Machine-learning estimates, not calculations

compound & theory & remark & work of separation [J/m²] \\
\hline
PdTe₂(0001) with a NiAs(101̄0) overlayer & estimated r2SCAN+rVV10 & - & 0.7 \\
Pnma GeSe(001) on Fm-3m RbF(100) & estimated r2SCAN+rVV10 & - & 0.2 \\
NaBiO₃(0001) with a Ta(100) overlayer & estimated r2SCAN+rVV10 & this method failed a lab check: work of separation & 6.7 \\